Surrogate-model predictions

## monoclinic HfO$_{2}$, Ni$_{Hf}$–Ti$_{Hf}$ complex
ML-HSE06 results
pair binding energy (Ni$_{Hf}^{3-}$ + Ti$_{Hf}^{-}$ ⇌ (Ni$_{Hf}$-Ti$_{Hf}$)$^{4-}$, energy cost of separating the pair): -0.34 eV

## zinc-blende CdTe, S$_{Te}$–Sn$_{Cd}$ complex
ML-HSE06 results
pair binding energy (neutral pair from neutral constituents, energy cost of separating the pair): 0.43 eV

## 3C-CSi (#216), Cl$_{Si}$–Va$_{C}$ complex
ML-predicted HSE06 results
pair binding energy (Cl$_{Si}^{0}$ + Va$_{C}^{0}$ ⇌ (Cl$_{Si}$-Va$_{C}$)$^{0}$, energy cost of separating the pair): 3.82 eV

## alpha-Al$_{2}$O$_{3}$ (#167), Be$_{Al}$–Fe$_{Al}$ complex
ML-predicted HSE06 results
pair binding energy (Be$_{Al}^{-}$ + Fe$_{Al}^{2-}$ ⇌ (Be$_{Al}$-Fe$_{Al}$)$^{3-}$, energy cost of separating the pair): -0.73 eV

## diamond-cubic Ge (Fd-3m), Bi on Ge's site next to interstitial Fe
surrogate HSE06 results
pair binding energy (Bi$_{Ge}^{+}$ + Fe$_{i}^{+}$ ⇌ (Bi$_{Ge}$-Fe$_{i}$)$^{2+}$, energy cost of separating the pair): -0.25 eV

## hexagonal GaN, O$_{N}$–Co$_{i}$ complex
ML-predicted HSE06 results
pair binding energy (O$_{N}^{+}$ + Co$_{i}^{+}$ ⇌ (O$_{N}$-Co$_{i}$)$^{2+}$, energy cost of separating the pair): -0.56 eV

## zinc-blende GaAs (F-43m), B on Ga's site next to Ni on Ga's site
ML-estimated HSE06 results
pair binding energy (B$_{Ga}^{0}$ + Ni$_{Ga}^{-}$ ⇌ (B$_{Ga}$-Ni$_{Ga}$)$^{-}$, energy cost of separating the pair): -0.02 eV

## β-Ga2O3 (C2/m), S on O's site next to interstitial Na
ML-HSE06 results
pair binding energy (S$_{O}^{4+}$ + Na$_{i}^{+}$ ⇌ (S$_{O}$-Na$_{i}$)$^{5+}$, energy cost of separating the pair): -1.1 eV